Estimates for ideal, clean interfaces

## Fm-3m Pb(100) on P63/mcm Nb5N6(10-12)
ML-r2SCAN+rVV10 results
ideal work of separation: 1.11 J/m^2

## Pnma YScO₃(110)/P3₁21 GeO₂(10-10) stack
ML-r2SCAN+rVV10 results
ideal work of separation: 2.32 J/m^2

## P6₃/mmc Hf(0001)/I4/mcm W₂B(101) stack
ML-r2SCAN+rVV10 results
ideal work of separation: 5.38 J/m^2

## P6/mmm MgB₂(10-10)/C2/m TaAs₂(20-1) stack
ML-r2SCAN+rVV10 results
ideal work of separation: 2.4 J/m^2

## Pm-3m Pd₃Sn(100)/F-43m HoAuSn(110) stack
ML-r2SCAN+rVV10 results
remark: this method failed a lab check: work of separation
ideal work of separation: 3.16 J/m^2

## TiSi(001) with an Al(001) overlayer
ML-r2SCAN+rVV10 results
remark: this method has passed no lab check, and failed one on pairs that react
ideal work of separation: 2.21 J/m^2

## R-3m PtCoO₂(0001)/Pbcn Rh₂O₃(001) stack
ML-r2SCAN+rVV10 results
remark: this method failed a lab check: work of separation
ideal work of separation: 4.1 J/m^2

## Pm-3n Nb3Au(110) on I4/m Ti5Te4(100)
ML-r2SCAN+rVV10 results
ideal work of separation: 2.08 J/m^2

## P6/mmm ZrB₂(0001)/Pnma IrSi(101) stack
ML-r2SCAN+rVV10 results
ideal work of separation: 4.87 J/m^2

## I4₁/amd Sn(100)/Fm-3m Co(110) stack
ML-r2SCAN+rVV10 results
ideal work of separation: 2.98 J/m^2

## Pnnm CrB4(100) on P21/m ZrS3(001)
ML-r2SCAN+rVV10 results
remark: this method failed a lab check: work of separation
ideal work of separation: 2.59 J/m^2

## P63/mcm Zr5Al3C(10-11) on Fm-3m PbSe(100)
ML-r2SCAN+rVV10 results
remark: this method failed a lab check: work of separation
ideal work of separation: 1.98 J/m^2

## C2/m Nb6C5(11-1) on C2/m Zn2V2O7(110)
ML-r2SCAN+rVV10 results
remark: this method failed a lab check: work of separation
ideal work of separation: 2.41 J/m^2

## C2/m Ni₃Sn₄(100)/Pna2₁ ZnSiN₂(010) stack
ML-r2SCAN+rVV10 results
remark: this method failed a lab check: work of separation
ideal work of separation: 2.11 J/m^2

## I4/mmm TiH2(101) on Fd-3m TiW(100) [bcc (100)]
ML-r2SCAN+rVV10 results
ideal work of separation: 3.02 J/m^2

## Fm-3m NdSe(100)/Fm-3m BaSe(100) stack
ML-r2SCAN+rVV10 results
remark: this method failed a lab check: work of separation
ideal work of separation: 0.49 J/m^2

## P6₃/mmc Zr(10-11)/P2₁/c MoO₂(100) stack
ML-r2SCAN+rVV10 results
ideal work of separation: 3.48 J/m^2

## Fm-3m ErSb(100) on Fm-3m InTe(100)
ML-r2SCAN+rVV10 results
ideal work of separation: 1.03 J/m^2

## Pm-3m FeRh(110)/P-3m1 Mg₃Nb₆O₁₁(01-12) stack
ML-r2SCAN+rVV10 results
remark: this method failed a lab check: work of separation
ideal work of separation: 2.63 J/m^2

## Cmce Ga(100) on P6/mmm AlB2(0001)
ML-r2SCAN+rVV10 results
ideal work of separation: 1.58 J/m^2

## I4/mmm BaO₂(001)/Pnma CaSnO₃(001) stack
ML-r2SCAN+rVV10 results
ideal work of separation: 0.79 J/m^2

## Cmcm Pd3Te2(021) on P4/nmm LaCuOS(001)
ML-r2SCAN+rVV10 results
remark: this method failed a lab check: work of separation
ideal work of separation: 1.34 J/m^2

## Pm-3n Nb3Te(111) on Fm-3m Co(111)
ML-r2SCAN+rVV10 results
ideal work of separation: 3.53 J/m^2

## Pm-3n Nb₃Au(111)/Fm-3m GeTe(111) stack
ML-r2SCAN+rVV10 results
remark: this method failed a lab check: work of separation
ideal work of separation: 2.44 J/m^2

## R-3m Bi₃Se₄(0001)/P6/mmm CoSn(10-10) stack
ML-r2SCAN+rVV10 results
ideal work of separation: 1.51 J/m^2

## Pm-3m SrTl(110)/Fm-3m SrF₂(111) stack
ML-r2SCAN+rVV10 results
remark: this method failed a lab check: work of separation
ideal work of separation: 0.51 J/m^2

## Fd-3m NdMg₂(100)/Cmcm LaRh(001) stack
ML-r2SCAN+rVV10 results
ideal work of separation: 1.92 J/m^2

## P42/mnm IrO2(100) on Ama2 Sr2SnS4(100)
ML-r2SCAN+rVV10 results
remark: this method failed a lab check: work of separation
ideal work of separation: 1.1 J/m^2

## Fm-3m Co₂MnGa(110)/I4/mmm MoSi₂(001) stack
ML-r2SCAN+rVV10 results
ideal work of separation: 3.79 J/m^2

## P6₃/mcm Ti₅Si₃(10-10)/P4/nmm TmOI(001) stack
ML-r2SCAN+rVV10 results
remark: this method failed a lab check: work of separation
ideal work of separation: 0.92 J/m^2

## P41212 Ti5Si4(100) on Pnnm InS(010)
ML-r2SCAN+rVV10 results
remark: this method failed a lab check: work of separation
ideal work of separation: 2.54 J/m^2

## Fm-3m Ir(111) on P63/mmc K3Bi(0001)
ML-r2SCAN+rVV10 results
remark: this method failed a lab check: work of separation
ideal work of separation: 1.36 J/m^2